1. orthorhombic intermetallic PrNiIn2 (#63): ML-r2SCAN meta-GGA formation energy per atom -0.53 eV atom⁻¹
2. triclinic CoSO3·5H2O (#1): ML-HSE06 hybrid DFT predicted band gap 4.96 eV
3. rhombohedral calcium aluminum zirconium sulfide Ca3Al3ZrS8(0001) surface (#166): ML-r2SCAN meta-GGA workfunction 3.84 eV
4. SiO2/HfO2 (amorphous, oxide dipole layer with Li/La = 75/25): ML-r2SCAN meta-GGA (remark: a learned potential made the glass; this method failed a lab check; the HfO2 is largely crystalline) change in threshold voltage -0.836 V